Estimates for ideal, clean interfaces

| formula | functional | remark | W_sep [J/m²] |
|---|---|---|---|
| P63/mmc RhTe(10-10) on P63/mmc Ta4AlC3(0001) | ML-r2SCAN+rVV10 | - | 3.24 |
| cubic ScSb(100) on rhombohedral NaNO3(10-14) | ML-r2SCAN+rVV10 | this method failed a lab check: work of separation | 0.44 |
| orthorhombic HfSi(210) on orthorhombic PtO2(010) | ML-r2SCAN+rVV10 | this method failed a lab check: work of separation | 3.81 |
| MAX-phase Ti2AlN(0001) on body-centered tetragonal In(101) | ML-r2SCAN+rVV10 | - | 3.12 |
| tetragonal TiAl3(001) on bcc Cs(100) | ML-r2SCAN+rVV10 | - | 0.69 |
| P-6m2 MoP(10-11) on Pbam Ca2SnO4(010) | ML-r2SCAN+rVV10 | this method failed a lab check: work of separation | 2 |
| rhombohedral YOF(0001) on orthorhombic SrZnO2(100) | ML-r2SCAN+rVV10 | - | 0.46 |
| Co(0001) on SiC(10−10) (4H structure) | ML-r2SCAN+rVV10 | this method failed its lab check | 3.33 |
| cubic LuS(100) on tetragonal SrGa4(112) | ML-r2SCAN+rVV10 | - | 1.21 |
| cubic LaS(100) on tetragonal Pb2ZrTiO6(110) [perovskite (100)] | ML-r2SCAN+rVV10 | this method failed a lab check: work of separation | 2.37 |
| CrB-type TaB(010) on rhombohedral Bi(0001) | ML-r2SCAN+rVV10 | - | 2.11 |
| WC-type ZrTe(11-20) on hexagonal Si3N4(0001) | ML-r2SCAN+rVV10 | this method failed a lab check: work of separation | 2.56 |
| L12 VRh3(100) on B2 PrMg(100) | ML-r2SCAN+rVV10 | - | 3.96 |
| hexagonal PbI2(0001) on trigonal La2O2S(0001) | ML-r2SCAN+rVV10 | - | 0.23 |
| cubic Yb(110) on trigonal Si3N4(10-10) | ML-r2SCAN+rVV10 | this method failed a lab check: work of separation | 2.9 |
| cubic Ir(111) on cubic RuSi(100) | ML-r2SCAN+rVV10 | this method failed a lab check: work of separation | 4.46 |